amorphous Hf59Al41 oxynitride with 15% N by ML-r²SCAN with HSE06's shift (remark: a learned potential made the glass; this method failed a lab check) => predicted Tauc bandgap Eg 4.39 eV
Y2O3–Lu2O3–TiO2 glass (68.2 mol% Y2O3, 18.7 mol% Lu2O3, 13.1 mol% TiO2) by ML-r²SCAN with HSE06's shift (remark: a learned potential made the glass; this method failed a lab check) => predicted Tauc bandgap Eg 4.62 eV
PbO–HfO2 glass (55 mol% PbO, 45 mol% HfO2) by ML-r²SCAN with HSE06's shift (remark: a learned potential made the glass; this method failed a lab check) => predicted Tauc bandgap Eg 3.06 eV
Se50Sb45In5 glass by ML-r²SCAN with HSE06's shift (remark: a learned potential made the glass; this method failed a lab check) => predicted Tauc bandgap Eg 0.85 eV
SiO2-B2O3-P2O5-Al2O3 glass (molar ratio 86.4:5.1:4.5:4) by ML-r²SCAN with HSE06's shift (remark: a learned potential made the glass; this method failed a lab check) => predicted Tauc bandgap Eg 7.77 eV
amorphous Si97Mg3 oxide by ML-r²SCAN with HSE06's shift (remark: a learned potential made the glass; this method failed a lab check) => predicted Tauc bandgap Eg 7.75 eV
amorphous Bi oxynitride with 68% N by ML-r²SCAN with HSE06's shift (remark: a learned potential made the glass; this method failed a lab check) => predicted Tauc bandgap Eg 1.70 eV
SnO2–HfO2–In2O3–WO3 glass (53.5 mol% SnO2, 33.2 mol% HfO2, 7 mol% In2O3, 6.4 mol% WO3) by ML-r²SCAN with HSE06's shift (remark: a learned potential made the glass; this method failed a lab check) => predicted Tauc bandgap Eg 3.42 eV
Nb2O5–SiO2–TiO2 glass (50.4 mol% Nb2O5, 30.1 mol% SiO2, 19.5 mol% TiO2) by ML-r²SCAN with HSE06's shift (remark: a learned potential made the glass; this method failed a lab check) => predicted Tauc bandgap Eg 4.25 eV
Ge44Se34Te22 glass by ML-r²SCAN with HSE06's shift (remark: a learned potential made the glass; this method failed a lab check) => predicted Tauc bandgap Eg 0.70 eV
Te45P39Ge16 glass by ML-r²SCAN with HSE06's shift (remark: a learned potential made the glass; this method failed a lab check) => predicted Tauc bandgap Eg 0.55 eV
amorphous Hf90Co10 oxynitride with 6% N by ML-r²SCAN with HSE06's shift (remark: a learned potential made the glass; this method failed a lab check) => predicted Tauc bandgap Eg 4.26 eV
Ge47As37Sb16 glass by ML-r²SCAN with HSE06's shift (remark: a learned potential made the glass; this method failed a lab check) => predicted Tauc bandgap Eg 0.36 eV
Al0.58La0.26Hf0.08Y0.08O1.06N0.32 glass by ML-r²SCAN with HSE06's shift (remark: a learned potential made the glass; this method failed a lab check) => predicted Tauc bandgap Eg 4.30 eV
ZrO2-P2O5 glass (molar ratio 88.9:11.1) by ML-r²SCAN with HSE06's shift (remark: a learned potential made the glass; this method failed a lab check) => predicted Tauc bandgap Eg 5.22 eV
Si0.78La0.16B0.06O1.49N0.26 glass by ML-r²SCAN with HSE06's shift (remark: a learned potential made the glass; this method failed a lab check) => predicted Tauc bandgap Eg 5.72 eV